Task: estimate the ML-DFT (r2SCAN) result for crystalline N3Cr/HfO2 (remark: a learned potential made the glass).
Answer: work of adhesion W_ad for rigid separation 1.89 J/m²

Q: What does ML-DFT (r2SCAN) give for Ti3Pd/SiO2 (remark: a learned potential made the glass)?
A: The work of adhesion W_ad for rigid separation is 2.65 J/m².